These notes report only estimates from a machine-learned model of what the named methods would give, not calculations or measurements. Some random noise has been added.

With exchange and correlation described by estimated DFT (r2SCAN), the interface segregation energy for nitrogen at an interstitial site at the interface that Si(110) forms with Ni<sub>2</sub>Ge (Co2Si type) (remark: an idealized interface) is -1.71 eV.
Next is Pd_Ge–Moᵢ in diamond-cubic Ge (Fd-3m), where estimated hybrid DFT (HSE06) puts the binding energy (isolated defects minus complex) for neutral defects at about 1.85 eV.
Estimated relaxed separation work for Ni(111) on β-gallia-type Al<sub>2</sub>O<sub>3</sub>(100) with 10.2 atoms/nm² of sulfur where the two meet (remark: this method failed a lab check: a work of adhesion's change between two substrates) (estimated r2SCAN+rVV10): about 0.3 J/m^2.
Result for Zrᵢ-Si(La) in rhombohedral perovskite LaAlO₃, estimated hybrid DFT (HSE06) level, association energy for neutral defects (positive if bound): about 7.1 eV.
In the estimated hybrid DFT (HSE06) description of Mo on Ge's site next to interstitial H in rutile GeO2 (P42/mnm), the binding energy (positive if they attract) (between neutral defects) is about 2.46 eV.
The estimated hybrid DFT (HSE06) prediction for the association energy for neutral pair from neutral constituents (isolated defects minus complex) of the (Va(Ge) + Be(Ge)) complex in zinc-blende Si0.5Ge0.5 (chemically ordered alloy) is about 0.40 eV.
When the Au(111)/Ta-terminated Ta<sub>2</sub>N(0001) interface after the addition of hydrogen impurities at 4.1e14 cm⁻² (remark: this method has passed no lab check, and failed one on pairs that react) is treated with estimated r2SCAN+rVV10, the film-substrate work of separation (including relaxation, with the impurity remaining on the surface where it is more stable) is about 3.2 J/m^2.
For Pt(111) on baddeleyite-type HfO<sub>2</sub>(-111) with magnesium at 10.3 atoms per nm² where the two meet (remark: not checked against measurements), the relaxed work of separation (impurity left on the energetically preferred surface) expected from estimated DFT (r2SCAN) is about 0.86 J/m^2.
The pairing energy (energy cost of separating the pair) for neutral pair from neutral constituents that estimated hybrid DFT (HSE06) assigns to Zr on Ga's site next to interstitial N in zinc-blende GaP (F-43m) is 3.0 eV.
For Mo on Si's site next to interstitial Fe in diamond cubic Si (Fd-3m), estimated hybrid DFT (HSE06) gives the pair binding energy (positive means attraction) for neutral defects as 2.1 eV.
Within estimated hybrid DFT (HSE06), the binding energy Eb (positive if bound) for neutral defects for As on O's site next to Ga on Ti's site in anatase TiO2 (I41/amd) comes to 0.91 eV.
The estimated hybrid DFT (HSE06) association energy (> 0 is attractive) for neutral pair from neutral constituents for the (Be_Si–Br_Si) defect complex in zinc-blende SiGe (atomically ordered alloy) is 1.48 eV.
Note on Tl (hcp) on SiGe(100) with magnesium on the Si sublattice at the interface (remark: an idealized interface): best-site segregation energy (interface minus semiconductor interior) with estimated DFT (r2SCAN) is -1.3 eV.
Within estimated hybrid DFT (HSE06), the trapping energy (energy released when the neutral cluster binds one more neutral interstitial) for the defect in diamond cubic silicon made by adding one sulfur atom in an interstitial position to a vacancy decorated with two B on adjacent substitutional sites comes to about 5.76 eV.
This section concerns a complex of one vacancy and four Mg on adjoining lattice sites in α-Ge with interstitial hafnium attached, whose interstitial binding energy (relative to the existing neutral cluster and a distant neutral interstitial, positive if bound) in estimated hybrid DFT (HSE06) is 2.3 eV.
The estimated hybrid DFT (HSE06) prediction for the Eb (neutral pair from neutral constituents, positive = bound) of Sr on W's site next to interstitial Co in 2H-WS2 (P63/mmc) is 1.0 eV.
Modelling Au(001) on bixbyite-type In<sub>2</sub>O<sub>3</sub>(110) with 1.4e15 atoms/cm² of oxygen between them (remark: not checked against measurements) with estimated DFT (r2SCAN), one finds that the relaxed separation energy per unit area is 0.2 J/m^2.
With the estimated hybrid DFT (HSE06) functional, the pair binding energy (> 0 is attractive) for neutral pair from neutral constituents for a nearest-neighbor Y_{Sn}–Co_{i} pair in α-SnO works out to 0.5 eV.
